Values estimated by a neural network for possibly hypothetical materials (not calculations):

With ML-r2SCAN meta-GGA, we obtain for S-doped Ni at 800 K a Gibbs free energy of grain boundary segregation of -1.20 eV. With ML-r2SCAN meta-GGA, we obtain for beryllium in hexagonal close-packed cobalt at 500 K a Gibbs free energy of grain boundary segregation of -0.28 eV. Calculations on F-doped Cu at 850 K with ML-r2SCAN meta-GGA yield a Gibbs free energy of grain boundary segregation of -0.90 eV. Calculations on Sb-doped Ni at 750 K with ML-r2SCAN meta-GGA yield a Gibbs free energy of grain boundary segregation of -0.73 eV. With ML-r2SCAN meta-GGA, we obtain for Y-doped Ir at 500 K a Gibbs free energy of grain boundary segregation of -1.49 eV. With ML-r2SCAN meta-GGA, we obtain for Mg-doped Ni at 550 K a Gibbs free energy of grain boundary segregation of -0.58 eV. Calculations on F in Al at 550 K with ML-r2SCAN meta-GGA yield a Gibbs free energy of grain boundary segregation of -0.76 eV. Calculations on N-doped Pt at 550 K with ML-r2SCAN meta-GGA yield a Gibbs free energy of grain boundary segregation of -0.39 eV. Calculations on Os-doped Pt at 600 K with ML-r2SCAN meta-GGA yield a Gibbs free energy of grain boundary segregation of 0.01 eV. With ML-r2SCAN meta-GGA, we obtain for Pd-doped Al at 400 K a Gibbs free energy of grain boundary segregation of -0.40 eV. With ML-r2SCAN meta-GGA, we obtain for Ca-doped Ni at 900 K a Gibbs free energy of grain boundary segregation of -1.58 eV. With ML-r2SCAN meta-GGA, we obtain for H-doped Ni at 650 K a Gibbs free energy of grain boundary segregation of -0.28 eV. Calculations on Co in Pd at 500 K with ML-r2SCAN meta-GGA yield a Gibbs free energy of grain boundary segregation of -0.17 eV. With ML-r2SCAN meta-GGA, we obtain for Na-doped Ta at 750 K a Gibbs free energy of grain boundary segregation of -1.00 eV. Calculations on H-doped Ru at 600 K with ML-r2SCAN meta-GGA yield a Gibbs free energy of grain boundary segregation of -0.50 eV. Calculations on Tl-doped Pd at 900 K with ML-r2SCAN meta-GGA yield a Gibbs free energy of grain boundary segregation of -0.25 eV. With ML-r2SCAN meta-GGA, we obtain for Zr-doped Pt at 550 K a Gibbs free energy of grain boundary segregation of -0.20 eV. With ML-r2SCAN meta-GGA, we obtain for Ta-doped Al at 500 K a Gibbs free energy of grain boundary segregation of -0.32 eV. With ML-r2SCAN meta-GGA, we obtain for Nb-doped Ru at 850 K a Gibbs free energy of grain boundary segregation of -0.32 eV. Calculations on I-doped Rh at 550 K with ML-r2SCAN meta-GGA yield a Gibbs free energy of grain boundary segregation of -1.33 eV. With ML-r2SCAN meta-GGA, we obtain for Cl-doped Ag at 400 K a Gibbs free energy of grain boundary segregation of -0.54 eV. With ML-r2SCAN meta-GGA, we obtain for Sr-doped Cu at 400 K a Gibbs free energy of grain boundary segregation of -2.00 eV. With ML-r2SCAN meta-GGA, we obtain for S in Al at 800 K a Gibbs free energy of grain boundary segregation of -1.03 eV. With ML-r2SCAN meta-GGA, we obtain for Ti-doped Cu at 700 K a Gibbs free energy of grain boundary segregation of -0.43 eV.